{"compound": "tetragonal Y₃Ir₂Ga", "space_group": "P4/mmm", "method": "ML-DFT (r2SCAN)", "bulk resistivity × electron mean free path [×10⁻¹⁶ Ω m²]": 16}
{"compound": "Ta6Ru5Rh", "space_group": "C2/m", "method": "ML-DFT (r2SCAN)", "bulk resistivity × electron mean free path [×10⁻¹⁶ Ω m²]": 19}
{"compound": "orthorhombic ZnSb₄", "space_group": "Ccce", "method": "ML-DFT (r2SCAN)", "bulk resistivity × electron mean free path [×10⁻¹⁶ Ω m²]": 25}
{"compound": "tetragonal MgZr₂Ag", "space_group": "P4/mmm", "method": "ML-DFT (r2SCAN)", "bulk resistivity × electron mean free path [×10⁻¹⁶ Ω m²]": 14}
{"compound": "monoclinic La₆Ge₂BiTe₃", "space_group": "C2/m", "method": "ML-r2SCAN+rVV10", "bulk resistivity × electron mean free path [×10⁻¹⁶ Ω m²]": 46}
{"compound": "tetragonal LaMgSi₃", "space_group": "I4mm", "method": "ML-DFT (r2SCAN)", "bulk resistivity × electron mean free path [×10⁻¹⁶ Ω m²]": 14}
{"compound": "trigonal CeZnIn", "space_group": "P-3", "method": "ML-DFT (r2SCAN)", "bulk resistivity × electron mean free path [×10⁻¹⁶ Ω m²]": 82}
{"compound": "Mg6CoPt5", "space_group": "Cmmm", "method": "ML-DFT (r2SCAN)", "bulk resistivity × electron mean free path [×10⁻¹⁶ Ω m²]": 16}
{"compound": "Ta3CrRh12", "space_group": "P4/mmm", "method": "ML-DFT (r2SCAN)", "bulk resistivity × electron mean free path [×10⁻¹⁶ Ω m²]": 10}
{"compound": "triclinic Y₂₀Tl₉SiRh₂Au₃", "space_group": "P1", "method": "ML-DFT (r2SCAN)", "bulk resistivity × electron mean free path [×10⁻¹⁶ Ω m²]": 60}
{"compound": "tetragonal ScCr₂Pd₉", "space_group": "P4/mmm", "method": "ML-DFT (r2SCAN)", "bulk resistivity × electron mean free path [×10⁻¹⁶ Ω m²]": 14}
{"compound": "orthorhombic GdCoOs₂", "space_group": "Amm2", "method": "ML-DFT (r2SCAN)", "bulk resistivity × electron mean free path [×10⁻¹⁶ Ω m²]": 17}
{"compound": "monoclinic Y₃Ga₄Ge₂", "space_group": "C2/m", "method": "ML-DFT (r2SCAN)", "bulk resistivity × electron mean free path [×10⁻¹⁶ Ω m²]": 24}
{"compound": "hexagonal Y₁₀Sn₃Te₃", "space_group": "P-62m", "method": "ML-DFT (r2SCAN)", "bulk resistivity × electron mean free path [×10⁻¹⁶ Ω m²]": 36}
{"compound": "hexagonal Ca₂Rh₁₂As₇", "space_group": "P-6", "method": "ML-DFT (r2SCAN)", "bulk resistivity × electron mean free path [×10⁻¹⁶ Ω m²]": 29}
{"compound": "tetragonal HfPd₄Ga₈", "space_group": "I4/mmm", "method": "ML-DFT (r2SCAN)", "bulk resistivity × electron mean free path [×10⁻¹⁶ Ω m²]": 17}
{"compound": "NbNiIr2", "space_group": "P4/mmm", "method": "ML-DFT (r2SCAN)", "bulk resistivity × electron mean free path [×10⁻¹⁶ Ω m²]": 15}
{"compound": "monoclinic AcNbC₂", "space_group": "Cc", "method": "ML-DFT (r2SCAN)", "bulk resistivity × electron mean free path [×10⁻¹⁶ Ω m²]": 44}
{"compound": "hexagonal Er₅RhSn₃", "space_group": "P6₃/mcm", "method": "ML-DFT (r2SCAN)", "bulk resistivity × electron mean free path [×10⁻¹⁶ Ω m²]": 29}
{"compound": "Ca2Pd4As3P", "space_group": "P-4m2", "method": "ML-DFT (r2SCAN)", "bulk resistivity × electron mean free path [×10⁻¹⁶ Ω m²]": 17}
{"compound": "Sr2CaTi2Zn", "space_group": "Ibam", "method": "ML-DFT (r2SCAN)", "bulk resistivity × electron mean free path [×10⁻¹⁶ Ω m²]": 53}
{"compound": "orthorhombic TaNi₂", "space_group": "Pnma", "method": "ML-DFT (r2SCAN)", "bulk resistivity × electron mean free path [×10⁻¹⁶ Ω m²]": 16}
{"compound": "cubic Ni₃Cu₇", "space_group": "Im-3m", "method": "ML-DFT (r2SCAN)", "bulk resistivity × electron mean free path [×10⁻¹⁶ Ω m²]": 10}
{"compound": "monoclinic Co₃PdAs₄", "space_group": "Pm", "method": "ML-DFT (r2SCAN)", "bulk resistivity × electron mean free path [×10⁻¹⁶ Ω m²]": 18}
{"compound": "monoclinic Zn₄Sn₃Sb", "space_group": "Pm", "method": "ML-DFT (r2SCAN)", "bulk resistivity × electron mean free path [×10⁻¹⁶ Ω m²]": 15}
{"compound": "tetragonal Sr₉Ca₃Ag₄Au₁₆", "space_group": "P4/mmm", "method": "ML-DFT (r2SCAN)", "bulk resistivity × electron mean free path [×10⁻¹⁶ Ω m²]": 17}
{"compound": "U2Pt3Si4", "space_group": "Cmce", "method": "ML-DFT (r2SCAN)", "bulk resistivity × electron mean free path [×10⁻¹⁶ Ω m²]": 34}
{"compound": "LaPdAg2", "space_group": "Cmcm", "method": "ML-DFT (r2SCAN)", "bulk resistivity × electron mean free path [×10⁻¹⁶ Ω m²]": 20}
{"compound": "ZrNi5Si2", "space_group": "P31m", "method": "ML-DFT (r2SCAN)", "bulk resistivity × electron mean free path [×10⁻¹⁶ Ω m²]": 17}
{"compound": "Ca2Co2In3", "space_group": "C2/m", "method": "ML-DFT (r2SCAN)", "bulk resistivity × electron mean free path [×10⁻¹⁶ Ω m²]": 31}
{"compound": "orthorhombic VRh₂Cu", "space_group": "Pmmn", "method": "ML-DFT (r2SCAN)", "bulk resistivity × electron mean free path [×10⁻¹⁶ Ω m²]": 15}
{"compound": "FePdMgAu", "space_group": "P4mm", "method": "ML-DFT (r2SCAN)", "bulk resistivity × electron mean free path [×10⁻¹⁶ Ω m²]": 12}